Surrogate-model predictions (not calculations):

With ML-DFT-r2SCAN, we obtain for the (001) surface of CsNaGeSi5P6 in P2_1/m, #11 an ionization potential (IP) of 2.70 eV.
Calculations on the (221) surface of La4Ce6Sb5Te5 in Pm-3, #200 with ML-r2SCAN+rVV10 yield a specific surface energy of 0.91 J m-2.
Calculations on a substitutional vanadium impurity at the tellurium site in Te2SeO7 in Pmn2_1, #31 with ML-r2SCAN+rVV10 with HSE06 band edges (remark: further charges may be stable) yield an acceptor level (0/−1) above Ev of 2.31 eV.
Calculations on the (010) surface of Ca2Sb2O5 in P2_1/m, #11 (from the bulk band edges) with ML-DFT-HSE06 yield an ionization potential (IP) of 5.54 eV.
Calculations on the (11-20) surface of indium gallium nitride (InGa2N3) in P6_1, #169 with ML-r2SCAN+rVV10 yield an ionization potential (IP) of 5.66 eV.
With ML-DFT-r2SCAN, we obtain for neutral Va_Au in copper gold antimonide (CuAuSb2) in Amm2, #38 (Au-rich chemical potentials) a defect formation energy of 0.55 eV.
With ML-r2SCAN with hybrid band edges, we obtain for a La0.9Ta0.1O1.6 gate dielectric on GaN (remark: a learned potential made the glass; this method failed a lab check) a conduction band offset (La0.9Ta0.1O1.6 minus GaN) of 1.82 eV.
With ML-DD-RSH-CAM, we obtain for interstitial H in Sr2Bi2O7 in Imma (remark: further charges may be stable) a donor level (+1/0) above Ev of 2.58 eV.
With ML-DFT-r2SCAN, we obtain for CdSiN2 in I-42d, #122 a clamped-ion permittivity ε∞ computed with the r2SCAN functional of 5.40.
With ML-DFT-HSE06, we obtain for In5Te5Br in Pmn2_1, #31 a predicted band gap Eg of 0.90 eV.
With ML-DFT-r2SCAN, we obtain for the (112) surface of intermetallic LiPt2Rh in I4/mmm, #139 a specific surface energy of 1.66 J m-2.
Calculations on NbSn3 on amorphous Al2O3 with ML-DFT-r2SCAN (remark: a learned potential made the glass) yield an unrelaxed work of adhesion of 0.42 J m-2.